Compound, Symmetry, Method, Refractive index at long wavelengths
Ba2SrY2Sc4Bi6O21, P-1, ML-r²SCAN shifted to the HSE06 gap, 2.17
vanadium copper aluminum sulfide VCu₂AlS₄, I4̄2m, ML-r²SCAN shifted to the HSE06 gap+SOC, 2.90